Surrogate-model predictions

{"compound": "monoclinic HfO2", "system": "C on Hf's site next to W on Hf's site", "method": "estimated HSE06", "binding energy associated with C_Hf(-2) + W_Hf(0) → C_Hf–W_Hf(-2) [eV]": 0.64}